formula & symmetry & functional & bare Drude plasma energy [eV] \\
\hline
Ba4PdIn & P21/m & ML-r2SCAN & 1.8 \\
orthorhombic Hf$_{3}$NY & Pmn2$_{1}$, orthorhombic & ML-r2SCAN & 2.0 \\
SrGePdRh2 & P4/nmm & ML-r2SCAN & 3.3 \\
La2AlGa2Pt4Au & P-4m2 & ML-r2SCAN & 4.4 \\
tetragonal Ag$_{9}$MgZn$_{2}$ & P4/mmm, tetragonal & ML-r2SCAN & 8.2 \\
triclinic Ag$_{2}$Au$_{3}$Ni$_{2}$ & P$\bar{1}$, triclinic & ML-r2SCAN & 5.0 \\
cubic Al$_{3}$Ba$_{4}$C$_{6}$Ca & Im$\bar{3}$m, cubic & ML-r2SCAN & 2.3 \\
cubic AgCo$_{4}$Se$_{8}$ & F$\bar{4}$3m, cubic & ML-r2SCAN & 2.5 \\
triclinic AlCaZn$_{16}$Zr & P1, triclinic & ML-r2SCAN & 3.8 \\
orthorhombic Ge$_{2}$LiY & Pnma, orthorhombic & ML-r2SCAN & 2.8 \\
tetragonal Co$_{6}$PbSn & P4/mmm, tetragonal & ML-r2SCAN & 5.3 \\
tetragonal IrNi$_{6}$Rh$_{2}$Zn$_{3}$ & P4/mmm, tetragonal & ML-r2SCAN & 4.7 \\
rhombohedral Ir$_{3}$La$_{2}$Si & R$\bar{3}$m, rhombohedral & ML-r2SCAN & 4.7 \\
cubic C$_{16}$Cr$_{40}$RuSc$_{9}$ & Fm$\bar{3}$m, cubic & ML-r2SCAN & 1.4 \\
orthorhombic Ag$_{2}$Mg$_{8}$Pt & Immm, orthorhombic & ML-r2SCAN & 6.0 \\
cubic Au$_{2}$GaHf & Fm$\bar{3}$m, cubic & ML-r2SCAN & 6.3 \\